Values estimated by a neural network (not first-principles results)

We ran ML-r²SCAN on a learned potential's paths on scandium vacancy migration in ScGaAs2 (space group Pna21) (ion charge: 2, path: the easiest) and found that its migration barrier is 0.88 eV.
We ran ML-r²SCAN+rVV10 with HSE06 band edges on a sulfur-on-tellurium antisite (S_Te) in Sb2TeS2 (space group P21/c) (under the most favorable growth conditions for the defect) (remark: further charges may be stable) and found that its formation energy with the Fermi level at midgap is 0.04 eV.
We ran ML-r²SCAN+rVV10 on ML SnSe supported on Os(10-10) and found that its work of separation without relaxation is 3.29 J/m^2.
We ran ML-G0W0 with spin-orbit coupling on LaSiO3 (space group P21/c) and found that its estimated bandgap energy is 6.50 eV.